Properties predicted by machine learning for possibly hypothetical materials (not simulated directly).

Task: estimate the ML-r2SCAN+rVV10 result for PaCsAs2 [R-3m, #166] (remark: without LO-TO splitting).
Answer: highest phonon wavenumber at q = 0 (without LO–TO splitting) 198 1/cm

Q: What does ML-r2SCAN+U give for CsMo2O13Si3 [P-1, #2] (remark: without LO-TO splitting)?
A: The highest phonon wavenumber at q = 0 (without LO–TO splitting) is 1142 1/cm.

Task: estimate the ML-r2SCANh result for NbSnBiPbO7 [P2_1, #4] (remark: without LO-TO splitting).
Answer: highest phonon wavenumber at q = 0 (without LO–TO splitting) 810 1/cm

Task: estimate the ML-r2SCAN result for BaRb2GeTe4 [P2_12_12, #18] (remark: without LO-TO splitting).
Answer: highest phonon wavenumber at q = 0 (without LO–TO splitting) 221 1/cm

Task: estimate the ML-r2SCAN result for Ir2Y2Si [Immm, #71] (remark: without LO-TO splitting).
Answer: highest phonon wavenumber at q = 0 (without LO–TO splitting) 298 1/cm

Task: estimate the ML-r2SCAN result for BeB2C2 [Pm, #6] (remark: without LO-TO splitting).
Answer: highest phonon wavenumber at q = 0 (without LO–TO splitting) 1308 1/cm

Q: What does ML-r2SCAN give for LaBa2SbO6 [P1, #1] (remark: without LO-TO splitting)?
A: The highest phonon wavenumber at q = 0 (without LO–TO splitting) is 709 1/cm.

Task: estimate the ML-r2SCAN result for potassium carbodiimide (K2CN2) [C2/m, #12] (remark: without LO-TO splitting).
Answer: highest phonon wavenumber at q = 0 (without LO–TO splitting) 2036 1/cm

Task: estimate the ML-r2SCAN+U result for Cu6B12O25 [P1, #1] (remark: without LO-TO splitting).
Answer: highest phonon wavenumber at q = 0 (without LO–TO splitting) 1375 1/cm

Q: What does ML-r2SCAN+U give for KFeCl2F [P4/mmm] (remark: without LO-TO splitting)?
A: The highest phonon wavenumber at q = 0 (without LO–TO splitting) is 380 1/cm.

Task: estimate the ML-r2SCAN result for SbCuCr4S8 [C222, #21] (remark: without LO-TO splitting).
Answer: highest phonon wavenumber at q = 0 (without LO–TO splitting) 376 1/cm

Task: estimate the ML-r2SCAN result for Nb3TaMg2Si6 [I4_1/amd, #141] (remark: without LO-TO splitting).
Answer: highest phonon wavenumber at q = 0 (without LO–TO splitting) 436 1/cm

Task: estimate the ML-r2SCAN result for NiAl12Ti2MgO24 [P-1, #2] (remark: without LO-TO splitting).
Answer: highest phonon wavenumber at q = 0 (without LO–TO splitting) 845 1/cm

Q: What does ML-r2SCAN give for Ga2CsP5O16 [P2/c, #13] (remark: without LO-TO splitting)?
A: The highest phonon wavenumber at q = 0 (without LO–TO splitting) is 1329 1/cm.

Q: What does ML-r2SCAN give for ZrPb2Ba2O6 [R-3, #148] (remark: without LO-TO splitting)?
A: The highest phonon wavenumber at q = 0 (without LO–TO splitting) is 660 1/cm.

Q: What does ML-r2SCAN give for WPt4Co3Fe10Mn2 [I222, #23] (remark: without LO-TO splitting)?
A: The highest phonon wavenumber at q = 0 (without LO–TO splitting) is 306 1/cm.

Task: estimate the ML-r2SCAN result for LuSO3Br [Pnma, #62] (remark: without LO-TO splitting).
Answer: highest phonon wavenumber at q = 0 (without LO–TO splitting) 1121 1/cm

Task: estimate the ML-r2SCAN result for Au15Ru4Pd6Fe5 [P-62m, #189] (remark: without LO-TO splitting).
Answer: highest phonon wavenumber at q = 0 (without LO–TO splitting) 228 1/cm

Q: What does ML-r2SCAN+rVV10 give for S12H16CuInF4N4O2 [P-4, #81] (remark: without LO-TO splitting)?
A: The highest phonon wavenumber at q = 0 (without LO–TO splitting) is 3642 1/cm.

Task: estimate the ML-r2SCAN result for CrFe3Se4 [P-43m, #215] (remark: without LO-TO splitting).
Answer: highest phonon wavenumber at q = 0 (without LO–TO splitting) 293 1/cm

Q: What does ML-r2SCAN+U give for TaCuO4 [Imma, #74] (remark: without LO-TO splitting)?
A: The highest phonon wavenumber at q = 0 (without LO–TO splitting) is 870 1/cm.

Q: What does ML-r2SCAN give for AlAgB2O5 [C2/c, #15] (remark: without LO-TO splitting)?
A: The highest phonon wavenumber at q = 0 (without LO–TO splitting) is 1468 1/cm.

Q: What does ML-r2SCAN give for Hf2GeSiO8 [I-4, #82] (remark: without LO-TO splitting)?
A: The highest phonon wavenumber at q = 0 (without LO–TO splitting) is 872 1/cm.

Task: estimate the ML-r2SCAN result for RhMo2Tc2S8 [P2/m, #10] (remark: without LO-TO splitting).
Answer: highest phonon wavenumber at q = 0 (without LO–TO splitting) 445 1/cm

Q: What does ML-r2SCAN+rVV10 give for ordered In0.2Al0.8As [C2, #5] (remark: without LO-TO splitting)?
A: The highest phonon wavenumber at q = 0 (without LO–TO splitting) is 377 1/cm.

Task: estimate the ML-r2SCAN+rVV10 result for Na2FrI3 [Pnma, #62] (remark: without LO-TO splitting).
Answer: highest phonon wavenumber at q = 0 (without LO–TO splitting) 161 1/cm

Q: What does ML-r2SCAN give for HfNd2O4S [Pbcm, #57] (remark: without LO-TO splitting)?
A: The highest phonon wavenumber at q = 0 (without LO–TO splitting) is 748 1/cm.

Q: What does ML-r2SCAN+U give for InFe2BiO6 [C2, #5] (remark: without LO-TO splitting)?
A: The highest phonon wavenumber at q = 0 (without LO–TO splitting) is 648 1/cm.

Task: estimate the ML-r2SCAN result for Bi2WO6 [P21/c] (remark: without LO-TO splitting).
Answer: highest phonon wavenumber at q = 0 (without LO–TO splitting) 883 1/cm

Task: estimate the ML-r2SCAN+U result for BaCo3V2O10H2 [R-3m, #166] (remark: without LO-TO splitting).
Answer: highest phonon wavenumber at q = 0 (without LO–TO splitting) 3200 1/cm

Task: estimate the ML-r2SCANh result for TlIn2P3 [Imm2, #44] (remark: without LO-TO splitting).
Answer: highest phonon wavenumber at q = 0 (without LO–TO splitting) 338 1/cm

Q: What does ML-r2SCAN give for lanthanum disilicate (La2Si2O7) [P-1, #2] (remark: without LO-TO splitting)?
A: The highest phonon wavenumber at q = 0 (without LO–TO splitting) is 1029 1/cm.